Surrogate-model predictions

With ML-r2SCAN+rVV10, we obtain for Cmcm FeAl6(001) on Pm-3n Nb3Pt(111) a work of separation of 4.29 J/m².